Estimates, from a fitted model

For each compound: ML-estimated thermal conductivity [W/(m K)]; ML-estimated average atomic volume [Å³]; ML-estimated energy of formation [eV/atom]; ML-estimated Debye θ [K]
NiFBaBiS<sub>3</sub>: 0.86 22 -1.4 228
Al<sub>4</sub>LuPt: 27.1 17.4 -0.74 359
Ga<sub>2</sub>Ge<sub>2</sub>S<sub>7</sub>: 2.42 23 -0.65 264
LaCuGeO: 6.4 17.8 -1.7 320
Sc2CdBi2Se7: 0.65 26 -1.0 200
EuBr<sub>3</sub>: 1.14 30 -2.0 149
F-43m YPdAs: 2.38 19.6 -1.3 279
ScSi<sub>2</sub>HO<sub>6</sub>: 6.0 11.5 -3.1 622
Ce<sub>6</sub>Sb<sub>6</sub>S<sub>17</sub>: 0.79 24 -1.4 247
CsErGa2Tl2S6: 0.61 27 -1.2 189
AgBiO<sub>2</sub>: 1.75 17.5 -0.8 192
AgFe5O8: 5.1 11.0 -1.5 478
SrMgSiO<sub>4</sub>: 2.31 13.0 -3.3 538
Bi<sub>3</sub>GaO<sub>6</sub>: 1.37 15.1 -1.4 275
Ge12PrYb4: 12.1 21 -0.57 274
AlAgSO: 1.24 16.3 -1.6 293
Cs<sub>2</sub>SnHgS<sub>4</sub>: 0.57 32 -0.9 140
Lu<sub>1.97</sub>Tm<sub>0.03</sub>SO<sub>2</sub>: 7.0 15.5 -3.6 370
La<sub>3</sub>Ta<sub>2</sub>Fe<sub>5</sub>O<sub>17</sub>: 2.97 12.0 -2.7 435
KTlI<sub>2</sub>: 0.461 41 -1.1 108
Cd<sub>0.7</sub>Mn<sub>0.3</sub>Te: 1.74 33 -0.50 157
Ge2H6S: 4.39 14.8 0.01 213
K<sub>3</sub>CeSb<sub>2</sub>: 1.04 38 -0.78 176
Rb<sub>2</sub>Ge<sub>2</sub>Se<sub>5</sub> (C2/c, #15): 0.80 32 -0.80 147